Machine-learning estimates, not calculations

| formula | theory | remark | result |
|---|---|---|---|
| film of Fm3̄m NaI(100) on Fm3̄m Li₃Sb(100) | ML-r²SCAN+rVV10 | - | work of separation per unit area 0.6 J m⁻² |
| F-43m AlP(100) on Fm-3m BaO(100) | ML-r²SCAN+rVV10 | - | work of separation per unit area 1.7 J m⁻² |
| Fm-3m Co2FeSi(111) on Pm-3n W(110) | ML-r²SCAN+rVV10 | - | work of separation per unit area 5.8 J m⁻² |
| film of P4/mmm TiAl(101) on P4/nmm Ta₂Se(001) | ML-r²SCAN+rVV10 | - | work of separation per unit area 1.2 J m⁻² |
| film of P6₃/mmc Os(101̄1) on F4̄3m GaAs(110) | ML-r²SCAN+rVV10 | this method failed a lab check: work of separation | work of separation per unit area 3.2 J m⁻² |
| film of P4/mmm MnIr(112) on Pm3̄m YZn(100) | ML-r²SCAN+rVV10 | - | work of separation per unit area 3.8 J m⁻² |
| Zr(0001) on top of Mg-terminated MgB₂(0001) | ML-r²SCAN+rVV10 | this method has passed no lab check, and failed one on pairs that react | interface separation energy 2.6 J m⁻² |
| film of Fm3̄m KBr(100) on I4̄2d CuGaSe₂(110) | ML-r²SCAN+rVV10 | - | work of separation per unit area 0.2 J m⁻² |
| P6/mmm ScB2(0001) on P6222 TaGe2(0001) | ML-r²SCAN+rVV10 | - | work of separation per unit area 4.1 J m⁻² |
| film of Fm3̄m AgBr(100) on P3̄m1 CaZn₂P₂(0001) | ML-r²SCAN+rVV10 | - | work of separation per unit area 0.7 J m⁻² |
| film of Fm3̄m Au(111) on Pm3̄m Ti₃AlN(110) | ML-r²SCAN+rVV10 | - | work of separation per unit area 4.1 J m⁻² |
| film of P4₁2₁2 Ti₅Si₄(100) on R3̄m TlErS₂(0001) | ML-r²SCAN+rVV10 | this method failed a lab check: work of separation | work of separation per unit area 1.1 J m⁻² |
| film of Fm3̄m Pd(111) on P4₂/nmc ZrO₂(101) | ML-r²SCAN+rVV10 | this method failed a lab check: work of separation | work of separation per unit area 1.4 J m⁻² |
| film of Fm3̄m PbF₂(111) on F4̄3m ZnTe(111)B | ML-r²SCAN+rVV10 | - | work of separation per unit area 0.5 J m⁻² |
| film of P6₃/mmc Mg(101̄1) on Im3̄m Ta(110) | ML-r²SCAN+rVV10 | - | work of separation per unit area 2.6 J m⁻² |
| film of P6₃/mmc Mo₂GaC(0001) on C2/c BiVO₄(111̄) | ML-r²SCAN+rVV10 | this method failed a lab check: work of separation | work of separation per unit area 2.2 J m⁻² |
| film of P4̄m2 AlGaAs₂(100) [zincblende (110)] on F4̄3m CuBr(110) | ML-r²SCAN+rVV10 | - | work of separation per unit area 1.1 J m⁻² |
| Pnnm PtGe2(010) on C2/m Al2O3(100) | ML-r²SCAN+rVV10 | this method failed a lab check: work of separation | work of separation per unit area 0.4 J m⁻² |
| film of I4/m Ti₄O₅(100) on Cmcm Zr₃AlN(001) | ML-r²SCAN+rVV10 | - | work of separation per unit area 2.4 J m⁻² |
| Ni(001) on top of W-terminated WC(0001) | ML-r²SCAN+rVV10 | this method has passed no lab check, and failed one on pairs that react | interface separation energy 5.7 J m⁻² |
| P-3m1 CaZn2As2(0001) on I4/mcm RbN3(100) | ML-r²SCAN+rVV10 | - | work of separation per unit area 0.5 J m⁻² |
| P4/mmm FePt(001) on P42/mnm TiO2(101) | ML-r²SCAN+rVV10 | this method failed a lab check: work of separation | work of separation per unit area 2.2 J m⁻² |
| film of Fm3̄m VN(100) on P3̄m1 Ag₂F(101̄0) | ML-r²SCAN+rVV10 | - | work of separation per unit area 1.8 J m⁻² |
| film of Pm3̄m ZrIr₃(111) on Fm3̄m Al(100) | ML-r²SCAN+rVV10 | - | work of separation per unit area 4.5 J m⁻² |